{"formula": "amorphous Ge27Al16Sb21Se19Te17", "xc": "ML-r2SCAN+D3", "remark": "a learned potential made the glass", "estimated Eg excluding tail states [eV]": 1.30}
{"formula": "amorphous Y–Si–Sr–Ti–O (16.3 at.% Y, 11.3 at.% Si, 5.3 at.% Sr, 4.9 at.% Ti and 62.2 at.% O)", "xc": "ML-HSE", "remark": "a learned potential made the glass", "estimated band gap (tail states included) [eV]": 4.79}
{"formula": "amorphous Si58Al28Sr14 oxynitride with 33% N", "xc": "ML-HSE", "remark": "a learned potential made the glass", "estimated band gap (tail states included) [eV]": 4.40}
{"formula": "amorphous GeSbS (atomic ratio Ge:Sb:S = 19:4:77)", "xc": "ML-r2SCAN+D3", "remark": "a learned potential made the glass", "estimated Eg excluding tail states [eV]": 2.31}
{"formula": "amorphous Si–La–Mg–Ta–O (14.7 at.% Si, 12.5 at.% La, 8.3 at.% Mg, 2.3 at.% Ta and 62.2 at.% O)", "xc": "ML-HSE", "remark": "a learned potential made the glass", "estimated band gap (tail states included) [eV]": 5.56}
{"formula": "amorphous Mg–La–Si–Sr–O (28.2 at.% Mg, 11.8 at.% La, 3.2 at.% Si, 2.3 at.% Sr and 54.5 at.% O)", "xc": "ML-HSE", "remark": "a learned potential made the glass", "estimated band gap (tail states included) [eV]": 4.73}
{"formula": "amorphous Ge12Si11As11S63Se3", "xc": "ML-HSE", "remark": "a learned potential made the glass", "estimated Eg excluding tail states [eV]": 3.09}
{"formula": "amorphous Sc–Si–Sr–O–N (17.2 at.% Sc, 16.8 at.% Si, 6 at.% Sr, 49.2 at.% O and 10.8 at.% N)", "xc": "ML-r²SCAN", "remark": "a learned potential made the glass", "estimated band gap (tail states included) [eV]": 3.41}
{"formula": "amorphous Al–Si–Mg–Ti–O (23.85 at.% Al, 10.38 at.% Si, 3.46 at.% Mg, 0.77 at.% Ti and 61.54 at.% O)", "xc": "ML-r²SCAN", "remark": "a learned potential made the glass", "estimated band gap (tail states included) [eV]": 3.61}
{"formula": "amorphous Si–Ta–Mg–O (25.6 at.% Si, 4.7 at.% Ta, 3.4 at.% Mg and 66.3 at.% O)", "xc": "ML-HSE", "remark": "a learned potential made the glass", "estimated band gap (tail states included) [eV]": 5.07}
{"formula": "amorphous Ta–Al–La–Si–O (13.3 at.% Ta, 10.2 at.% Al, 7.5 at.% La, 3.1 at.% Si and 65.9 at.% O)", "xc": "ML-HSE", "remark": "a learned potential made the glass", "estimated band gap (tail states included) [eV]": 5.16}
{"formula": "amorphous Si–La–Mg–Ti–O–N (17.4 at.% Si, 11.2 at.% La, 10.3 at.% Mg, 2.5 at.% Ti, 42.2 at.% O and 16.4 at.% N)", "xc": "ML-HSE", "remark": "a learned potential made the glass", "estimated band gap (tail states included) [eV]": 3.79}
{"formula": "amorphous Si–Al–La–O–N (19.5 at.% Si, 11.5 at.% Al, 7.3 at.% La, 51.3 at.% O and 10.5 at.% N)", "xc": "ML-HSE", "remark": "a learned potential made the glass", "estimated band gap (tail states included) [eV]": 4.60}
{"formula": "amorphous Si–Sc–La–O–N (24 at.% Si, 9.5 at.% Sc, 4.6 at.% La, 47.7 at.% O and 14.2 at.% N)", "xc": "ML-HSE", "remark": "a learned potential made the glass", "estimated band gap (tail states included) [eV]": 4.50}
{"formula": "amorphous Si–La–O–N (33.2 at.% Si, 2.1 at.% La, 55 at.% O and 9.7 at.% N)", "xc": "ML-HSE", "remark": "a learned potential made the glass", "estimated band gap (tail states included) [eV]": 4.82}
{"formula": "amorphous Ge45S14Se41", "xc": "ML-HSE", "remark": "a learned potential made the glass", "estimated Eg excluding tail states [eV]": 2.04}